Within ML-r2SCAN meta-GGA, ZrSi6Ge6 in Immm is found to have a predicted band-gap energy of 0.00 eV.
melt-quenched amorphous Zn-Mg-In-Nb-O (cation ratio Zn:Mg:In:Nb = 44:28:18:10) was studied in ML-r2SCAN+rVV10 (remark: a learned potential made the glass), where its density ρ equals 5.22 g/cm^3.